Surrogate-model predictions

| Compound | Theory | Remark | Work of interfacial separation [J/m^2] |
|---|---|---|---|
| LiTl (100) [Pm-3m] grown on Ba2SnO4 (001) [I4/mmm] | estimated r2SCAN+rVV10 | this method failed a lab check: work of separation | 0.99 |